Estimated by a model fitted to DFT

I4/mcm Zr2Ni(101) on I-42d AgAlS2(101)
functional: surrogate r2SCAN+rVV10
remark: this method failed a lab check: work of separation
W_sep: 2.63 J/m2

W5Si3(100) [I4/mcm]/Pt2Si(101) [I4/mmm] interface
functional: surrogate r2SCAN+rVV10
W_sep: 3.02 J/m2